Machine-learning estimates, not calculations

Formula	Method	Remark	Work of separation [J/m²]
TiW (111) [bcc (111)]/WB (001) junction	ML-predicted r2SCAN+rVV10	-	4.65
β-W (100)/cubic NbN (100) junction	ML-predicted r2SCAN+rVV10	-	3.64
Pm (0001)/NbSi2 (0001) junction	ML-predicted r2SCAN+rVV10	-	3.13
InBi (001)/cubic PbTiO3 (100) junction	ML-predicted r2SCAN+rVV10	this method failed a lab check: work of separation	0.43
BP (110)/OsSi (100) junction	ML-predicted r2SCAN+rVV10	-	2.89
Rh (100)/SnNb2O6 (001) junction	ML-predicted r2SCAN+rVV10	this method failed a lab check: work of separation	1.6
CoSi2 (111)/NaHoS2 (0001) junction	ML-predicted r2SCAN+rVV10	this method failed a lab check: work of separation	0.67
TiSi2 (010) [Cmcm]/YMg (110) junction	ML-predicted r2SCAN+rVV10	-	2.85
Pnnm Pd2B(101) on Fm-3m YB12(110)	ML-predicted r2SCAN+rVV10	-	2.81
R3m NiS(11-20) on Pnma Cr3C2(101)	ML-predicted r2SCAN+rVV10	-	2.64
LaRh (001)/Sr2Nb5O9 (001) junction	ML-predicted r2SCAN+rVV10	-	2.05
RuAl (110)/CuInTe2 (110) junction	ML-predicted r2SCAN+rVV10	this method failed a lab check: work of separation	2.01
ScSe (100)/FeP2 (101) junction	ML-predicted r2SCAN+rVV10	this method failed a lab check: work of separation	2.17
Ir (111)/Ti-terminated 312 MAX-structured Ti3SiC2 (0001)	ML-predicted r2SCAN+rVV10	this method has passed no lab check, and failed one on pairs that react	6.11
Fm-3m Ni(110) on R-3m KErS2(10-14)	ML-predicted r2SCAN+rVV10	this method failed a lab check: work of separation	1.46
VB2 (10-12)/Cu2CdSnTe4 (001) junction	ML-predicted r2SCAN+rVV10	this method failed a lab check: work of separation	2.07
β-W (111)/TaTe2 (20-1) junction	ML-predicted r2SCAN+rVV10	-	2.41
AlSb (100)/NaBr (100) junction	ML-predicted r2SCAN+rVV10	-	0.29
Ru (0001)/SmRh (100) junction	ML-predicted r2SCAN+rVV10	-	4.33
LaMg (110)/LaCd (110) junction	ML-predicted r2SCAN+rVV10	-	1.86
FeRh (110)/Sr2Nb5O9 (001) junction	ML-predicted r2SCAN+rVV10	-	2.06
C2/m Nb6C5(110) on I-42d AgInSe2(101)	ML-predicted r2SCAN+rVV10	this method failed a lab check: work of separation	2.25
Cu (110)/Cu2WS4 (001) junction	ML-predicted r2SCAN+rVV10	this method failed a lab check: work of separation	0.95
PrMg (100)/tetragonal MoO2 (100) junction	ML-predicted r2SCAN+rVV10	-	3.29
R-3m Sr2NBr(10-14) on I4/mmm Sm2O2Te(103)	ML-predicted r2SCAN+rVV10	-	0.99
cubic HfO2 (111)/Lu2WO6 (101) junction	ML-predicted r2SCAN+rVV10	-	1.25
PrB6 (111)/Nb5Si3 (101) junction	ML-predicted r2SCAN+rVV10	-	3.05
Pnma Ir2Si(001) on P42/n Zr3Si(110)	ML-predicted r2SCAN+rVV10	-	5.25
Nb (111)/MgPd (110) junction	ML-predicted r2SCAN+rVV10	-	2.81
Pm-3m ZrRu(110) on R-3m NaRhO2(0001)	ML-predicted r2SCAN+rVV10	this method failed a lab check: work of separation	0.91
PrOCl (001)/AlGaAs2 (001) [zincblende (100)] junction	ML-predicted r2SCAN+rVV10	-	0.48
Fe (100)/TaSe3 (001) junction	ML-predicted r2SCAN+rVV10	-	1.94